Neural-network predictions for known or invented materials (not calculations)

When SrAsTe in C2 is calculated with ML-r2SCAN, the frequency of the highest polar LO mode is 225 cm^-1.